Estimates for ideal, clean interfaces

We ran ML-r2SCAN+rVV10 on P-6m2 TaN (10-11) with a Pm-3m YMg (100) overlayer and found that its work of separation per unit area is 3.32 J m-2.
When a film of Sn (100) on NiGe (210) is calculated with ML-r2SCAN+rVV10 (remark: this method has passed no lab check, and failed one on pairs that react), the interface separation energy is 1.75 J m-2.
We ran ML-r2SCAN+rVV10 on Fm-3m BaSe (100) with an Aea2 Si2CN4 (100) overlayer and found that its work of separation per unit area is 0.83 J m-2.
We ran ML-r2SCAN+rVV10 on R-3m SrZrN2 (10-14) with a Fm-3m NbC (100) overlayer (remark: this method failed a lab check: work of separation) and found that its work of separation per unit area is 1.13 J m-2.
When P6_3/mmc MoS2 (0001) with a P4/nmm ThOS (001) overlayer is calculated with ML-r2SCAN+rVV10, the work of separation per unit area is 0.3 J m-2.
When Pm-3m HfIr3 (100) with a Pm-3m CoGa (110) overlayer is calculated with ML-r2SCAN+rVV10, the work of separation per unit area is 4.62 J m-2.
When I4/mmm Sr4P2O (101) with an Im-3m Mo (100) overlayer is calculated with ML-r2SCAN+rVV10 (remark: this method failed a lab check: work of separation), the work of separation per unit area is 1.74 J m-2.
When Pmc2_1 AlGaN2 (010) [wurtzite (10-10)] with a Pm-3m VTc (100) overlayer is calculated with ML-r2SCAN+rVV10 (remark: this method failed a lab check: work of separation), the work of separation per unit area is 3.11 J m-2.
When I4/m Zr5Te4(110) on Pnma Ni2Ge(001) is calculated with ML-r2SCAN+rVV10, the work of separation per unit area is 2.18 J m-2.
When a film of Os (0001) on corundum-type Al2O3 (01−12) is calculated with ML-r2SCAN+rVV10 (remark: this method failed a lab check: a work of adhesion's change between two substrates), the interface separation energy is 1.5 J m-2.
When P4_12_12 TeO2 (100) with a P-6m2 WC (10-11) overlayer is calculated with ML-r2SCAN+rVV10 (remark: this method failed a lab check: work of separation), the work of separation per unit area is 3.21 J m-2.
When P6/mmm FeSn(10-10) on P21/c La2Si2O7(001) is calculated with ML-r2SCAN+rVV10 (remark: this method failed a lab check: work of separation), the work of separation per unit area is 1.06 J m-2.